Surrogate-model predictions

With ML-estimated r2SCAN+rVV10, we obtain for a BiOCl (001) [P4/nmm]/ScF₃ (110) [Pm-3m] stack an ideal work of separation of 0.32 J m⁻².

Calculations on a Ba₂Nb₅O₉ (001) [P4/mmm]/Ca₂Ge (100) [Pnma] stack with ML-estimated r2SCAN+rVV10 (remark: this method failed a lab check: work of separation) yield an ideal work of separation of 1.84 J m⁻².

Calculations on P-3c1 Mg4Nb2O9(0001) on R-3 ZnTiO3(0001) with ML-estimated r2SCAN+rVV10 yield an ideal work of separation of 2.59 J m⁻².

Calculations on P63/mmc Ti(0001) on Fm-3m Rb2Se(110) with ML-estimated r2SCAN+rVV10 (remark: this method failed a lab check: work of separation) yield an ideal work of separation of 1.04 J m⁻².

Calculations on a Ni₃Sn₄ (20-1) [C2/m]/CdS (10-10) [P6₃mc] stack with ML-estimated r2SCAN+rVV10 (remark: this method failed a lab check: work of separation) yield an ideal work of separation of 1.1 J m⁻².

With ML-estimated r2SCAN+rVV10, we obtain for a Pt₃Si (11-1) [C2/m]/Fe₃C (110) [Pnma] stack an ideal work of separation of 3.68 J m⁻².

Calculations on a Ru₅Si₃ (100) [Pbam]/YPt₃ (100) [Pm-3m] stack with ML-estimated r2SCAN+rVV10 yield an ideal work of separation of 4.34 J m⁻².

With ML-estimated r2SCAN+rVV10, we obtain for P4/nmm ZrSiSe(001) on Pm-3m LaMg(110) an ideal work of separation of 1.42 J m⁻².

Calculations on the Na₂O (111)–RuAl (110) interface with ML-estimated r2SCAN+rVV10 (remark: this method failed a lab check: a work of adhesion's change between two substrates) yield an ideal work of separation of 0.59 J m⁻².

Calculations on the TaC (110)–In (101) interface with ML-estimated r2SCAN+rVV10 (remark: this method has passed no lab check, and failed one on pairs that react) yield an ideal work of separation of 2.52 J m⁻².

With ML-estimated r2SCAN+rVV10, we obtain for an YP (100) [Fm-3m]/FeCo (110) [Pm-3m] stack an ideal work of separation of 2.38 J m⁻².

With ML-estimated r2SCAN+rVV10, we obtain for an YbHg (111) [Pm-3m]/LuMg (100) [Pm-3m] stack an ideal work of separation of 2.31 J m⁻².

With ML-estimated r2SCAN+rVV10, we obtain for a GeO₂ (10-10) [P3₁21]/Ca₃BN₃ (110) [P4/mmm] stack an ideal work of separation of 1.81 J m⁻².

Calculations on a ZrSi (010) [Cmcm]/HfSi (110) [Pnma] stack with ML-estimated r2SCAN+rVV10 yield an ideal work of separation of 2.58 J m⁻².

With ML-estimated r2SCAN+rVV10, we obtain for a Mo₃Si (111) [Pm-3n]/Pt₂B (10-10) [P6₃/mmc] stack an ideal work of separation of 4.52 J m⁻².

With ML-estimated r2SCAN+rVV10, we obtain for a Cr₅B₃ (101) [I4/mcm]/ThOS (001) [P4/nmm] stack (remark: this method failed a lab check: work of separation) an ideal work of separation of 2.24 J m⁻².